## Sr3As4(110)/Ag2GeS3(110)
ML-r²SCAN+rVV10 with HSE06 band edges results
conduction-band offset (film minus the substrate): 0.17 eV